Estimates for ideal, clean interfaces

1. cubic YH2 (111) on cubic Ni3Ge (111): surrogate r²SCAN+rVV10 work of separation per unit area 2.46 J m-2
2. orthorhombic OsP2 (101) on cubic SrS (100): surrogate r²SCAN+rVV10 work of separation per unit area 0.8 J m-2
3. Pnma SrIn2O4(001) on Pmc21 AlGaN2(110) [wurtzite (10-10)]: surrogate r²SCAN+rVV10 work of separation per unit area 2.38 J m-2
4. tetragonal NbP (101) on cubic ScPdSb (110): surrogate r²SCAN+rVV10 (remark: this method failed a lab check: work of separation) work of separation per unit area 2.09 J m-2